Machine-learning estimates, not calculations

{"formula": "α-Al2O3", "sg": "R-3c", "case": "Cu–C complex (Cu_{i}–C_{i})", "xc": "ML-predicted hybrid DFT (HSE06)", "pair binding energy (C_{i}^-1 + Cu_{i}^+1 -> (C_{i}–Cu_{i})^0, energy cost of separating the pair) [eV]": 1.6}
{"formula": "wurtzite GaN", "sg": "P63mc", "case": "C on N's site next to P on Ga's site", "xc": "ML-predicted hybrid DFT (HSE06)", "pair binding energy (neutral defects, energy cost of separating the pair) [eV]": 3.78}
{"formula": "β-Ga2O3", "case": "migration of the Se interstitial, -2 charge state", "xc": "ML-predicted DFT (r2SCAN)", "migration barrier [eV]": 0.95}
{"formula": "cuprite Cu2O", "case": "migration of the In interstitial, +1 charge state", "xc": "ML-estimated hybrid DFT (HSE06)", "migration barrier [eV]": 0.43}
{"formula": "cubic BAs", "sg": "F-43m", "case": "Li on B's site next to Sc on B's site", "xc": "estimated hybrid DFT (HSE06)", "pair binding energy (Li_{B}^0 + Sc_{B}^0 + h⁺ -> (Li_{B}–Sc_{B})^+1, energy cost of separating the pair) [eV]": 0.53}
{"formula": "ZnO", "case": "Cu–Zn complex (Cu_{i}–Zn_{O})", "xc": "estimated hybrid DFT (HSE06)", "pair binding energy (Zn_{O}^+2 + Cu_{i}^+1 -> (Zn_{O}–Cu_{i})^+3, energy cost of separating the pair) [eV]": -0.39}
{"formula": "zinc-blende ZnS", "sg": "F-43m", "case": "Ta–Ag complex (Ta_{Zn}–Ag_{Zn})", "xc": "ML-estimated hybrid DFT (HSE06)", "remark": "shallow levels aren't counted", "acceptor level (0/-1) above Ev [eV]": 3.24}
{"formula": "HfO2", "sg": "Pca21", "case": "W–S complex (W_{Hf}–S_{O})", "xc": "estimated hybrid DFT (HSE06)", "pair binding energy (S_{O}^0 + W_{Hf}^-2 -> (S_{O}–W_{Hf})^-2, energy cost of separating the pair) [eV]": 1.2}
{"formula": "2H-MoS2", "sg": "P63/mmc", "case": "W–Ti complex (W_{Mo}–Ti_{Mo})", "xc": "ML-hybrid DFT (HSE06)", "pair binding energy (Ti_{Mo}^0 + W_{Mo}^0 -> (Ti_{Mo}–W_{Mo})^0, energy cost of separating the pair) [eV]": -0.13}
{"formula": "fluorite CaF2", "case": "vacancy–N complex (Vac_{F}–N_{F})", "xc": "estimated hybrid DFT (HSE06)", "pair binding energy (EF at midgap, energy cost of separating the pair) [eV]": 1.15}
{"formula": "alpha-SnO", "sg": "P4/nmm", "case": "Na–As complex (Na_{Sn}–As_{Sn})", "xc": "surrogate hybrid DFT (HSE06)", "pair binding energy (As_{Sn}^+1 + Na_{Sn}^-1 -> (As_{Sn}–Na_{Sn})^0, energy cost of separating the pair) [eV]": 0.47}
{"formula": "cubic diamond (C)", "case": "O–Be complex (O_{i}–Be_{C})", "xc": "surrogate hybrid DFT (HSE06)", "pair binding energy (EF at midgap, energy cost of separating the pair) [eV]": 1.94}
{"formula": "InGaZnO4", "sg": "P2/m", "case": "P–Li complex (P_{O}–Li_{In}), ordered alloy phase", "xc": "ML-hybrid DFT (HSE06)", "remark": "shallow levels aren't counted", "transition level (+1/-1) above Ev [eV]": 2.41}
{"formula": "MgO", "sg": "Fm-3m", "case": "Li on Mg's site next to interstitial O", "xc": "estimated hybrid DFT (HSE06)", "pair binding energy (Li_{Mg}^0 + O_{i}^+2 -> (Li_{Mg}–O_{i})^+2, energy cost of separating the pair) [eV]": 1.48}
{"formula": "bixbyite In2O3", "case": "Mg–Be complex (Mg_{In}–Be_{In})", "xc": "estimated hybrid DFT (HSE06)", "pair binding energy (Be_{In}^+1 + Mg_{In}^-1 -> (Be_{In}–Mg_{In})^0, energy cost of separating the pair) [eV]": 0.84}
{"formula": "wurtzite BeO", "case": "migration of the Pd interstitial, neutral", "xc": "surrogate hybrid DFT (HSE06)", "migration barrier [eV]": 0.64}
{"formula": "AlN", "case": "Fe–C complex (Fe_{Al}–C_{N})", "xc": "ML-predicted hybrid DFT (HSE06)", "pair binding energy (C_{N}^0 + Fe_{Al}^0 -> (C_{N}–Fe_{Al})^0, energy cost of separating the pair) [eV]": 0.88}
{"formula": "rutile GeO2", "sg": "P42/mnm", "case": "Mn–Cu complex (Mn_{i}–Cu_{Ge})", "xc": "estimated hybrid DFT (HSE06)", "remark": "shallow levels aren't counted", "double donor level (+2/+1) above Ev [eV]": 0.88}
{"formula": "rutile SnO2", "sg": "P42/mnm", "case": "As on O's site next to interstitial Fe", "xc": "ML-hybrid DFT (HSE06)", "pair binding energy (As_{O}^0 + Fe_{i}^+2 -> (As_{O}–Fe_{i})^+2, energy cost of separating the pair) [eV]": 1.06}
{"formula": "Ag", "sg": "Fm-3m", "case": "Be migration by the vacancy mechanism, fcc, on Ag's site, paired with a vacancy of Ag", "xc": "surrogate DFT (r2SCAN)", "migration barrier [eV]": 0.47}
{"formula": "InP", "case": "O–Al complex (O_{i}–Al_{In})", "xc": "estimated hybrid DFT (HSE06)", "pair binding energy (Al_{In}^0 + O_{i}^0 -> (Al_{In}–O_{i})^0, energy cost of separating the pair) [eV]": 0.4}
{"formula": "YF3", "sg": "Pnma", "case": "Se migration by the vacancy mechanism, orthorhombic, on F's site, paired with a vacancy of F, charge 0", "xc": "estimated hybrid DFT (HSE06)", "migration barrier [eV]": 1.61}
{"formula": "zinc-blende Si0.5Ge0.5", "case": "C–P complex (C_{i}–P_{Ge}), ordered alloy phase", "xc": "ML-hybrid DFT (HSE06)", "remark": "shallow levels aren't counted", "donor level (+1/0) above Ev [eV]": 0.44}
{"formula": "4H-SiC", "case": "Ta–P complex (Ta_{Si}–P_{Si})", "xc": "ML-hybrid DFT (HSE06)", "remark": "shallow levels aren't counted", "donor level (+1/0) above Ev [eV]": 2.41}